Within ML-r²SCAN, the (0001) facet of cadmium metaniobate in P3̄, no. 147 is found to have an ionisation energy of 7.24 eV.
the GaSb (110)/NaHoS₂ (0001) heterojunction was studied in ML-r²SCAN+rVV10 with HSE06 band edges (remark: 4f levels left out), where its valence band offset E_v(GaSb) − E_v(NaHoS₂) equals -0.14 eV.
Within ML-LDA, Ti₃AlN₂ MAX phase is found to have an elastic shear modulus of 149 GPa.
PbZrO₃/BaₓPb₁₋ₓZrO₃ (x = 0.5) grown on La₀.₅Bi₀.₅InO₃(001) was studied in an ML model of a dielectric-dependent hybrid + spin-orbit coupling (remark: this method failed a lab check), where its valence band offset E_v(PbZrO₃) − E_v(Ba₀.₅Pb₀.₅ZrO₃) equals 0.28 eV.
Within ML-r²SCAN, AsSF in P4/nmm is found to have an estimated bandgap energy of 1.57 eV.
La_Ga in gallium(III) nitride in P6₃mc, no. 186 (defect formation energy minimized over growth conditions) was studied in ML-r²SCAN with HSE06 band edges (remark: further charges may be stable), where its defect formation energy at mid-gap equals 2.72 eV.
Neutral V_O in Ca₂GdBiO₆ in P2₁/c, no. 14 (oxygen-rich environment) was studied in ML-r²SCAN, where its formation enthalpy equals 2.60 eV.
The (2 1 1) facet of Mg₂HgZnS₄ in I4̄2m, no. 121 was studied in ML-r²SCAN+rVV10, where its surface energy γ equals 0.75 J/m2.
Within ML-r²SCAN, Ba and Y on each other's sites in Ba₃YRhS₄O₂ in P2₁, no. 4 (charge: 0) is found to have a swap energy ΔE_swap for two nearby atoms of 1.65 eV.
Within ML-HSE, the (001) surface of La4NiCo3O12 in P-1 (from the bulk band edges) is found to have an ionisation energy of 5.48 eV.
Within ML-r²SCAN, MgHfGe3O9 in C2 (remark: without LO-TO splitting) is found to have a maximum zone-center phonon frequency (no LO-TO splitting) of 890 1/cm.
1L MoSSe (S side down) on a NiTe₂ electrode was studied in ML-r²SCAN+rVV10 with HSE06 band edges (remark: this method failed a lab check), where its electron barrier height equals 0.40 eV.
AgZn₂GaSe₄ in I4̄2m, no. 121 (at 300 kelvin) was studied in ML-r²SCAN, where its lattice thermal conductivity without isotope scattering equals 3.23 W/m-K.
Na₂HfZrSe₂N₂ in P4/mmm, no. 123 was studied in ML-r²SCAN, where its average electron effective mass equals 0.32 m₀.
The (0001) facet of LiAuGa₂O₄ in P3̄m1, no. 164 (from the bulk band edges) was studied in ML-HSE, where its ionisation energy equals 3.98 eV.
C₉H₁₉NO₇ in P1, no. 1 was studied in ML-r²SCAN+rVV10, where its elastic shear modulus equals 9.0 GPa.